Output of a DFT surrogate for possibly hypothetical materials (not first-principles results).

Rb2NaInF6 (Fm-3m) / ML-r²SCAN / highest zone-centre LO frequency: 514 cm-1
MnFeRu(AsO4)3 (#161) / ML-r2SCAN+U / highest zone-centre LO frequency: 950 cm-1
BiRuSe (#14) / ML-r²SCAN / highest zone-centre LO frequency: 279 cm-1
HgCdO2 (#33) / ML-r²SCAN / highest zone-centre LO frequency: 661 cm-1
Ba3OS2 (#62) / ML-r2SCAN+rVV10 / highest zone-centre LO frequency: 358 cm-1
Cs2P2O6 (#6) / ML-r2SCAN+rVV10 / highest zone-centre LO frequency: 1310 cm-1
RbEuI3 (Pnma) / ML-r2SCAN+rVV10 / highest zone-centre LO frequency: 139 cm-1
Ag2TeO4 (Fddd) / ML-r²SCAN / highest zone-centre LO frequency: 776 cm-1
Ce2Ti2SnO8 (#12) / ML-r²SCAN / highest zone-centre LO frequency: 780 cm-1
MnTe (manganese telluride) (#225) / ML-r2SCAN+rVV10 / highest zone-centre LO frequency: 189 cm-1
Ba3NiO4 (P-1) / ML-r2SCAN+U / highest zone-centre LO frequency: 610 cm-1
LiCaBi (#216) / ML-r2SCAN+rVV10 / highest zone-centre LO frequency: 283 cm-1
BiP5 (Cm) / ML-r2SCAN+rVV10 / highest zone-centre LO frequency: 459 cm-1
CsHoSe2 (#166) / ML-r2SCAN+rVV10 / highest zone-centre LO frequency: 198 cm-1
Li3Ni2F7 (#36) / ML-r2SCAN+U / highest zone-centre LO frequency: 595 cm-1
In2BP3O12 (#176) / ML-r²SCAN / highest zone-centre LO frequency: 1393 cm-1